ML estimates for known or invented materials:

formula & symmetry & theory & result \\
\hline
Mg$_{3}$RhAl$_{3}$Ge$_{2}$ & P$\bar{6}$2m, no. 189 & ML-DFT-r2SCAN & ρλ 13 ×10⁻¹⁶ Ω m² \\
ZnSiTeO$_{6}$ & P4$_{2}$nm, no. 102 & ML-r²SCAN+rVV10 & modulus of elasticity 318 GPa \\